CaSe2F10 (#15) was studied in ML-r2SCAN+rVV10 shifted to the HSE06 gap, where its direct absorption at 589 nm equals 0.0 per μm.
LiScGeSe3 (P21/m) was studied in ML-r2SCAN+rVV10 shifted to the HSE06 gap, where its direct absorption at 589 nm equals 4.3 per μm.
Within ML-r2SCAN+rVV10 shifted to the HSE06 gap, Cs2Ba2BiSb (#99) is found to have a direct absorption at 589 nm of 10.7 per μm.
Within ML-r2SCAN shifted to the HSE06 gap, KAg3Se2 (#227) is found to have a direct absorption at 589 nm of 3.1 per μm.
S12H24LaO2 (#2) was studied in ML-r2SCAN+rVV10 shifted to the HSE06 gap, where its direct absorption at 589 nm equals 0.0 per μm.
Within ML-r2SCAN shifted to the HSE06 gap, Cs3Ba7NaSi11 (#82) is found to have a direct absorption at 589 nm of 32.3 per μm.
C12H12CoAl (C2) was studied in ML-r2SCAN+rVV10 shifted to the HSE06 gap, where its direct absorption at 589 nm equals 0.0 per μm.
Within ML-r2SCAN+rVV10 shifted to the HSE06 gap, Ge11H10Se2O3 (#11) is found to have a direct absorption at 589 nm of 0.2 per μm.